Machine-learning estimates, not calculations

compound, functional, remark, result
TiSi2(001) [Fddd]/Fe(110), surrogate r2SCAN+rVV10, -, interface separation energy 4.88 J/m²
Bi(0001) on top of Si-terminated Mo3Si(110) (A15 structure), surrogate r2SCAN+rVV10, "this method has passed no lab check, and failed one on pairs that react", work of interfacial separation per unit area 1.01 J/m²
P42/mnm RuO2(110) on Fm-3m CsH(110), surrogate r2SCAN+rVV10, this method failed a lab check: work of separation, interface separation energy 0.85 J/m²
PdHg(110)/KLuS2(10-11), surrogate r2SCAN+rVV10, this method failed a lab check: work of separation, interface separation energy 0.48 J/m²
LaCuO3(11-20)/Nb2GaC(10-10), surrogate r2SCAN+rVV10, -, interface separation energy 2.87 J/m²
Nb2B3(010)/Si(111), surrogate r2SCAN+rVV10, this method failed a lab check: work of separation, interface separation energy 3.6 J/m²
P-3m1 SrZn2As2(10-11) on R3m GeTe(11-20), surrogate r2SCAN+rVV10, -, interface separation energy 0.49 J/m²
ZrGe2(021)/Pb2ZrTiO6(100) [perovskite (110)], surrogate r2SCAN+rVV10, this method failed a lab check: work of separation, interface separation energy 1.06 J/m²
LiPb(11-20)/K2PtCl6(110), surrogate r2SCAN+rVV10, this method failed a lab check: work of separation, interface separation energy 0.95 J/m²
Sn(100) on top of Ta2Si(112) (CuAl2 structure), surrogate r2SCAN+rVV10, "this method has passed no lab check, and failed one on pairs that react", work of interfacial separation per unit area 2.37 J/m²
TaSe3(001)/SrF2(111), surrogate r2SCAN+rVV10, this method failed a lab check: work of separation, interface separation energy 0.24 J/m²
Ni2Ge(100)/Nb5Si3(110), surrogate r2SCAN+rVV10, -, interface separation energy 4.04 J/m²
Pnma TiSi(210) on Fm-3m La(111), surrogate r2SCAN+rVV10, -, interface separation energy 2.37 J/m²
LiTaO3(11-20)/YTaO4(010), surrogate r2SCAN+rVV10, -, interface separation energy 1.73 J/m²
Nb3Ge(100)/Ag2BaSnSe4(001), surrogate r2SCAN+rVV10, this method failed a lab check: work of separation, interface separation energy 2.36 J/m²
MoB(001)/RuSe2(100), surrogate r2SCAN+rVV10, this method failed a lab check: work of separation, interface separation energy 1.86 J/m²
NdGa2(0001)/SiO2(101) [P4_12_12], surrogate r2SCAN+rVV10, this method failed a lab check: work of separation, interface separation energy 2.78 J/m²
NiGe(101)/GdNbO4(22-1), surrogate r2SCAN+rVV10, this method failed a lab check: work of separation, interface separation energy 1.24 J/m²
Pd(100)/MgTe(10-10), surrogate r2SCAN+rVV10, this method failed a lab check: work of separation, interface separation energy 1.74 J/m²
CaGe2O5(100)/CuInS2(103), surrogate r2SCAN+rVV10, -, interface separation energy 0.72 J/m²
RuB2(001)/CaGa4O7(100), surrogate r2SCAN+rVV10, this method failed a lab check: work of separation, interface separation energy 2.57 J/m²
Pm-3m FeNi3(110) on P2/c ZnWO4(010), surrogate r2SCAN+rVV10, this method failed a lab check: work of separation, interface separation energy 1.45 J/m²
Fm-3m Rh(100) on P63/mmc Be(10-11), surrogate r2SCAN+rVV10, -, interface separation energy 5.37 J/m²
Fd-3m PrMg2(110) on Pnma LaYO3(100), surrogate r2SCAN+rVV10, this method failed a lab check: work of separation, interface separation energy 1.59 J/m²
KBiS2(10-14)/CdSnAs2(110), surrogate r2SCAN+rVV10, -, interface separation energy 0.51 J/m²
CrB4(101)/AlGaAs2(112) [zincblende (110)], surrogate r2SCAN+rVV10, this method failed a lab check: work of separation, interface separation energy 1.68 J/m²
Fd-3m LaNi2(110) on P21/m Zn3Mo2O9(001), surrogate r2SCAN+rVV10, this method failed a lab check: work of separation, interface separation energy 1.67 J/m²
Mg(0001)/Ni3C(01-12), surrogate r2SCAN+rVV10, -, interface separation energy 2.89 J/m²
TbTe(100)/TiSi2(001) [Cmcm], surrogate r2SCAN+rVV10, -, interface separation energy 1.24 J/m²
NbPd3(101)/ScNiBi(100), surrogate r2SCAN+rVV10, this method failed a lab check: work of separation, interface separation energy 3.12 J/m²
V3B4(001)/SiC(110) [F-43m], surrogate r2SCAN+rVV10, this method failed a lab check: work of separation, interface separation energy 4.53 J/m²
P-6m2 NbN(10-10) on Fm-3m VH2(110), surrogate r2SCAN+rVV10, -, interface separation energy 3.49 J/m²